Approximate values from a learned model for known or invented materials (not first-principles results).

ML-r2SCAN+rVV10 predicts that Ti₃O₃S [R3̄] has a cohesive energy of 6.53 eV/atom.

ML-r²SCAN gives Ca₂Cu₄Ga₃Pa [P4̄m2] a cohesive energy of 3.75 eV/atom.

ML-r²SCAN gives SrCa₂MgSiSn [F4̄3m] a cohesive energy of 3.07 eV/atom.

ML-r²SCAN gives BaFeAg₃Sn₃Se₉ [P1] a cohesive energy of 3.37 eV/atom.